Machine-learning estimates, not calculations

Q: What does ML-estimated r²SCAN+rVV10 give for Ru(0001) on Mo$_{2}$N(101) (remark: this method has passed no lab check, and failed one on pairs that react)?
A: The W$_{sep}$ is 4.31 J/m².

Q: What does ML-estimated r²SCAN+rVV10 give for MgCN$_{2}$(01-12)/Zn$_{2}$PN$_{3}$(100)?
A: The W$_{sep}$ is 0.58 J/m².

Task: estimate the ML-estimated r²SCAN+rVV10 result for Y$_{2}$C(0001)/Ru(0001).
Answer: W$_{sep}$ 3.65 J/m²

Q: What does ML-estimated r²SCAN+rVV10 give for Pm-3m ScAl3(100) on Pm-3m TiRu(100)?
A: The W$_{sep}$ is 5.04 J/m².

Q: What does ML-estimated r²SCAN+rVV10 give for Os(0001) on ScN(001) (remark: this method failed its lab check)?
A: The W$_{sep}$ is 2.22 J/m².

Task: estimate the ML-estimated r²SCAN+rVV10 result for VN(100)/MgGeO$_{3}$(110) (remark: this method failed a lab check: work of separation).
Answer: W$_{sep}$ 0.82 J/m²

Q: What does ML-estimated r²SCAN+rVV10 give for KLaTe$_{2}$(01-12)/Sr$_{4}$P$_{2}$O(101)?
A: The W$_{sep}$ is 0.65 J/m².

Q: What does ML-estimated r²SCAN+rVV10 give for Fm-3m LiH(100) on I-42d CuBS2(110)?
A: The W$_{sep}$ is 0.38 J/m².

Q: What does ML-estimated r²SCAN+rVV10 give for TiSi$_{2}$(021) [Cmcm]/Au(100)?
A: The W$_{sep}$ is 2.68 J/m².

Task: estimate the ML-estimated r²SCAN+rVV10 result for Cu(100)/ZnSb(010) (remark: this method failed a lab check: work of separation).
Answer: W$_{sep}$ 1.78 J/m²

Task: estimate the ML-estimated r²SCAN+rVV10 result for Pm-3m ScAl3(110) on Imma MgB7(010) (remark: this method failed a lab check: work of separation).
Answer: W$_{sep}$ 2.8 J/m²

Task: estimate the ML-estimated r²SCAN+rVV10 result for Pnnm Ti2Se(110) on Fm-3m Ir(110).
Answer: W$_{sep}$ 5.51 J/m²